Predictions of a model fitted to DFT for possibly hypothetical materials (not first-principles results):

Calculations on the (100) surface of Sr8InFe11O24Se2 (P-4) with ML-r2SCAN yield a surface energy of 0.98 J/m².
With ML-r2SCAN, we obtain for Sc7SbTe8 (R-3, #148) a shear modulus of 34.4 GPa.